Learned estimates of DFT results for known or invented materials (not simulated directly)

Crystal & Space group & Case & Functional & Remark & Result \\
\hline
junction between β-(AlxGa1−x)2O3 (x = 0.625) and β-Al0.75In0.5Ga0.75O3, coherently strained to (−201)-oriented β-Ga2O3 & - & - & an ML model of a dielectric-dependent hybrid+SOC & this method failed a lab check & conduction band offset (second layer relative to the first layer) -0.8 eV \\
Sr2InSbS5 & Cmc21 & - & ML-r2SCAN+rVV10 & - & G-modulus 25 GPa \\
junction between YxBi1−xGaO3 (x = 0.5) and BaxCa1−xTiO3 (x = 0.5), coherently strained to (001)-oriented Ba0.5Sr0.5TiO3 & - & - & an ML model of a dielectric-dependent hybrid+SOC & this method failed a lab check & valence band offset (first layer relative to the second layer) 0.7 eV \\
rhombohedral Ga2O3(11-23) covered by SrCO3(101) & - & - & ML-r2SCAN+rVV10 & this method failed a lab check & ideal work of separation (W_sep) 1.1 J m⁻² \\
junction between InxGa1−xAs (x = 0.6875) and GaAs1−xSbx (x = 0.5625), coherently strained to (001)-oriented AlAs0.625Sb0.375 & - & - & ML-HSE06+SOC & this method failed a lab check & valence band offset (first layer relative to the second layer) -0.4 eV \\
CrMg2F6(10-10) surface & P-31m & - & ML-r2SCAN & - & surface energy γ 0.7 J m⁻² \\
alpha-dibismuth trimolybdenum dodecaoxide & - & vanadium at the Mo position, in the growth environment that most promotes this defect & ML-r2SCAN with HSE06 band edges & further charges may be stable & formation energy ΔEf with the Fermi level at the center of the bandgap 1.0 eV \\
TiH2 deposited on Ge(110) & - & - & ML-r2SCAN & - & interface energy E_int 1.1 J m⁻² \\
Sb (elemental antimony) & R-3m & single magnesium impurity atom & ML-r2SCAN+rVV10 & - & E_sol relative to the pure solute element 0.0 eV \\
Tl3InCo4F24 & Cm & - & ML-r2SCAN+rVV10 & - & predicted bandgap 1.5 eV \\
Li2SrS2 & P3m1 & - & ML-r2SCAN & - & mh* 1.2 m_0 \\
Mo(111) on a MgWO4(010) substrate & - & - & ML-r2SCAN+rVV10 with HSE06 band edges & this method failed a lab check & Schottky barrier to the conduction band 0.4 eV \\
MoIr3 on 4H-SiC(000-1) & - & - & ML-r2SCAN with HSE06 band edges & this method failed a lab check & Schottky barrier to the conduction band 1.1 eV \\
a-Se-Ge-Sb (24 at.% Ge and 20 at.% Sb, balance Se) & - & - & ML-r2SCAN+rVV10 & a learned potential made the glass & formation energy E_f -0.2 eV/atom \\
NaSbP2S6 & P21 & - & ML-HSE06 & - & predicted bandgap 3.1 eV \\
LaPt3Se4 & Pm-3n & - & ML-r2SCAN+rVV10 & - & predicted bandgap 0.0 eV \\